formula  symmetry  case  method  defect formation energy [eV]
Zn₄P₆ON₁₂  I4̄3m, cubic  neutral O monovacancy, O-rich regime  ML-DFT (r2SCAN)  5.01
TiC₈  Fmmm, orthorhombic  neutral C monovacancy, C-rich regime  ML-DFT (r2SCAN)  2.00
VAl₂Ni₄Pt₂  Immm, orthorhombic  neutral Ni monovacancy, Ni-rich regime  ML-DFT (r2SCAN)  1.37
In₂ScN₃  Imm2, orthorhombic  neutral N monovacancy, N-rich regime  ML-r2SCAN+rVV10  1.45
BaCaPdO3  C2/m  neutral Pd vacancy, Pd-rich  ML-DFT (r2SCAN)  1.61
B₅AsN₄  P1, triclinic  neutral B monovacancy, B-rich regime  ML-r2SCAN+rVV10  4.74
PbTb4Rh3  Pm-3m  neutral Rh vacancy, Rh-rich  ML-r2SCAN+rVV10  1.15
Ca₂AlVO₆  P2₁/c, monoclinic  neutral O monovacancy, O-rich regime  ML-DFT (r2SCAN)  3.71
BaRhSn2Ge  I4mm  neutral Sn vacancy, Sn-rich  ML-DFT (r2SCAN)  1.66
MgAg3As2  C2/m  neutral As vacancy, As-rich  ML-DFT (r2SCAN)  0.61
ordered Ba₂.₅Ca₂.₅Sb₂O₁₁  C2/c, monoclinic  neutral Sb monovacancy, Sb-rich regime  ML-DFT (r2SCAN)  8.82
ordered Zn₀.₅Cd₀.₅Se  P4̄m2, tetragonal  neutral Se monovacancy, Se-rich regime  ML-r2SCAN+rVV10  3.05
SnNiRh  Imma, orthorhombic  neutral Sn monovacancy, Sn-rich regime  ML-DFT (r2SCAN)  2.71
Fe2Cu  I4/mmm  neutral Cu vacancy, Cu-rich  ML-DFT (r2SCAN)  1.40
Pr₁₇Dy₆ScO₃₆  P1, triclinic  neutral Pr monovacancy, Pr-rich regime  ML-DFT (r2SCAN)  12.64
C₁₃H₁₄O₄  Cmce, orthorhombic  neutral O monovacancy, O-rich regime  ML-DFT (r2SCAN)  3.00
PbAc₄Se₃  I4/mmm, tetragonal  neutral Se monovacancy, Se-rich regime  ML-r2SCAN+rVV10  5.13
SeBe₆  Pm3̄m, cubic  neutral Se monovacancy, Se-rich regime  ML-DFT (r2SCAN)  2.48
Al₃₈VC₃₉  Cm, monoclinic  neutral C monovacancy, C-rich regime  ML-DFT (r2SCAN)  -0.09
ordered CaSn₀.₅Ge₀.₅Te₂  Pm, monoclinic  neutral Te monovacancy, Te-rich regime  ML-r2SCAN+rVV10  2.44
Cs₂Sn₂Se₃  P2₁3, cubic  neutral Se monovacancy, Se-rich regime  ML-DFT (r2SCAN)  2.30
KSmP₆S₁₁  P2₁, monoclinic  neutral S monovacancy, S-rich regime  ML-DFT (r2SCAN)  0.96
CaNiPt₃O₈  R3̄m, rhombohedral  neutral O monovacancy, O-rich regime  ML-DFT (r2SCAN)  2.35
ScAl₄  I4/mmm, tetragonal  neutral Al monovacancy, Al-rich regime  ML-DFT (r2SCAN)  0.34
AlYS  P2₁3, cubic  neutral Al monovacancy, Al-rich regime  ML-DFT (r2SCAN)  0.70
Ce₂VTc₂Sb₂  Fm3̄m, cubic  neutral Sb monovacancy, Sb-rich regime  ML-r2SCAN+rVV10  4.05
CdCr₂Se₄  Fd3̄m, cubic  neutral Cd monovacancy, Cd-rich regime  ML-DFT (r2SCAN)  2.49
Sr₂Bi₂O₅  Pnma, orthorhombic  neutral O monovacancy, O-rich regime  ML-DFT (r2SCAN)  3.25
Al₅Zn₂Ga₁₀Ru₈  P2₁/c, monoclinic  neutral Ga monovacancy, Ga-rich regime  ML-DFT (r2SCAN)  1.12
Nb5B6  Cmmm  neutral B vacancy, B-rich  ML-DFT (r2SCAN)  1.58
NbWCo₂  P3̄, trigonal  neutral Nb monovacancy, Nb-rich regime  ML-DFT (r2SCAN)  2.74
Pb3YIr2O9  C2/c  neutral Pb vacancy, Pb-rich  ML-DFT (r2SCAN)  2.86